Predictions of a model fitted to DFT for real and hypothetical materials:

[ML-HSE06] ZnAg₂GeTe₂Se₂ in P2₁/c, #14: predicted Eg = 1.0 eV
[ML-HSE06] RbLi2AsS4 in I-42m: predicted Eg = 3.0 eV
[ML-HSE06] AgGa₂AsSe₂ in I-4m2, #119: predicted Eg = 0.9 eV
[ML-HSE06] Sr2YCu2GaO7 in Ima2: predicted Eg = 2.8 eV
[ML-HSE06] Cs₃Cr₂Cl₇ in I4/mmm, #139: predicted Eg = 0.0 eV
[ML-HSE06] Na3SrCaUO6 in P-1: predicted Eg = 3.8 eV
[ML-HSE06] Y₆NiSn₂S₁₄ in P3, #143: predicted Eg = 2.7 eV
[ML-HSE06] ZrSi2N4 in P-3m1: predicted Eg = 2.2 eV
[ML-HSE06] Cs₉Li₃Si₁₄Ge₁₈ in C2/c, #15: predicted Eg = 1.7 eV
[ML-HSE06] La₂₈Zn₄Si₂SbP in P-6m2, #187: predicted Eg = 0.0 eV
[ML-HSE06] ThN₂Cl₂OF₁₆ in Pna2₁, #33: predicted Eg = 4.2 eV
[ML-HSE06] K₃Lu(AsO₄)₂ in P-3m1, #164: predicted Eg = 5.8 eV
[ML-HSE06] Zn₁₅Sn₄PtAu₁₂ in P2₁/m, #11: predicted Eg = 0.0 eV
[ML-HSE06] Ni2SiTe4 in R-3m: predicted Eg = 0.0 eV
[ML-HSE06] AgHfPS₂ in Cmc2₁, #36: predicted Eg = 0.8 eV
[ML-HSE06] lithium strontium phosphate (LiSrPO₄) in I-4, #82: predicted Eg = 7.3 eV
[ML-HSE06] Sr7HgTi6Ir2O24 in P2: predicted Eg = 1.4 eV
[ML-HSEsol] zinc rhodium oxide (ZnRh₂O₄) in Fd-3m, #227: predicted Eg = 3.0 eV
[ML-G0W0 with spin-orbit coupling] Cs₂CeSc₂S₆ in C2/m, #12: predicted Eg = 2.9 eV
[ML-HSE06] Dy₃SrGaSe₇ in P6₃, #173 (remark: 4f levels left out): predicted Eg = 2.6 eV
[ML-HSE06] Na₂ZnCd₃Ga₂Te₈ in P1, #1: predicted Eg = 2.0 eV
[ML-HSE06] GdMn₆Zn₃CoBiO₁₈ in P-6m2, #187: predicted Eg = 1.6 eV
[ML-G0W0 with spin-orbit coupling] Li₂HgSiSe₃S in Pmn2₁, #31: predicted Eg = 2.9 eV
[ML-HSE06] TlCa3Fe(C2O4)3 in C2/c: predicted Eg = 3.1 eV
[ML-HSE06] barium perchlorate (Ba(ClO₄)₂) in Fddd, #70: predicted Eg = 8.0 eV
[ML-HSE06] Ca₂Cd₄Cu₃P₆O₂₄ in Cm, #8: predicted Eg = 3.6 eV
[ML-HSE06] MgTa₃TlPb₄O₁₅ in Pc, #7: predicted Eg = 1.7 eV
[ML-HSE06] C14H14CoP2S4 in P-1: predicted Eg = 2.6 eV
[ML-HSE06] SrIr₂TeS₈ in R-3, #148: predicted Eg = 1.0 eV
[ML-HSE06] Ag₂CdGeTe₃Se in P1, #1: predicted Eg = 0.9 eV
[ML-DD-RSH-CAM with spin-orbit coupling] Rb2SnTe4 in C2/m: predicted Eg = 1.7 eV
[ML-HSE06] HfZr₃TiTcSe₆S₆ in P-1, #2: predicted Eg = 0.9 eV